Predictions of a model fitted to DFT for real and hypothetical materials (not simulated directly)

Zn3Ni2IrRh18 [P-3m1] by ML-r2SCAN meta-GGA → elastic stiffness constant C44 116.1 GPa